| Compound | Method | Remark | n-SBH [eV] |
|---|---|---|---|
| Pm-3m YbIn(111) on I4/mmm Bi2O2Se(112) | ML-r2SCAN+rVV10 with HSE06 band edges | this method failed a lab check | -0.66 |